Machine-learning estimates, not calculations

1. K2PtCl6(111) [Fm-3m] on InSe(0001) [R3m]: ML-r²SCAN+rVV10 separation work 0.24 J/m²
2. hexagonal GaS(0001) covered by cubic RuAl(111): ML-r²SCAN+rVV10 (remark: this method failed a lab check: work of separation) separation work 1.31 J/m²
3. orthorhombic Sb<sub>2</sub>Se<sub>3</sub>(100) covered by cubic PaIr<sub>3</sub>(110): ML-r²SCAN+rVV10 (remark: this method failed a lab check: work of separation) separation work 2.38 J/m²
4. hexagonal Nb<sub>2</sub>GaC(0001) covered by cubic SrPd<sub>2</sub>(100): ML-r²SCAN+rVV10 separation work 3.47 J/m²
5. orthorhombic In<sub>4</sub>Se<sub>3</sub>(010) covered by tetragonal Rb<sub>2</sub>HgO<sub>2</sub>(001): ML-r²SCAN+rVV10 separation work 0.34 J/m²
6. tetragonal TaP(103) covered by cubic SmRh(110): ML-r²SCAN+rVV10 separation work 2.94 J/m²
7. rhombohedral BaNiF<sub>6</sub>(10-10) covered by tetragonal MoB(001): ML-r²SCAN+rVV10 (remark: this method failed a lab check: work of separation) separation work 1.5 J/m²
8. cubic LaRh<sub>2</sub>(110) covered by cubic NbIr<sub>3</sub>(110): ML-r²SCAN+rVV10 separation work 4.99 J/m²